Compound	Symmetry	System	Theory	Result
orthorhombic La3Rh2Ga2 intermetallic	Pbcm	-	ML-DFT-r2SCAN	highest plasma frequency 2.13 eV
orthorhombic InBrO4	Cmmm	-	ML-r2SCAN+U shifted to the HSE06 gap	efficiency of an ideal solar cell 0.5 μm thick by direct absorption 0.2 %
InAs0.5625P0.4375/In0.75Al0.25As on InP(001)	-	-	ML-HSE06+SOC	predicted first layer's gap 0.76 eV
monoclinic lanthanum dysprosium sulfide LaDy3S6	P21/m	at 300 K	ML-DFT-r2SCAN	frequency below which heat is carried (90%) 101 cm-1